## AlZn6Ni2Ir3 (P-3m1)
ML-r²SCAN, quasi-harmonic to first order results
average linear CTE at 300 K (r2SCAN): 11 ppm/K

## Ba6La3YSb8 (P-42m)
ML-r2SCAN results
average linear thermal expansivity at T = 300 K: 12 ppm/K

## KHfAsSe (R3m)
ML-r2SCAN results
average linear thermal expansivity at T = 300 K: 14 ppm/K

## Ca2Si (P-3m1)
ML-r²SCAN, quasi-harmonic to first order results
average linear CTE at 300 K (r2SCAN): 15 ppm/K

## Zr2ON2 (I4/mmm)
ML-r2SCAN results
average linear thermal expansivity at T = 300 K: 2 ppm/K

## InFe3BAs14 (I-42d)
ML-r²SCAN+rVV10 results
average linear thermal expansivity at T = 300 K: 8 ppm/K

## Sr6Co7Al16 (Cmmm)
ML-r2SCAN results
average linear thermal expansivity at T = 300 K: 13 ppm/K

## NiCoGa (P3m1)
ML-r²SCAN, quasi-harmonic to first order results
average linear CTE at 300 K (r2SCAN): 14 ppm/K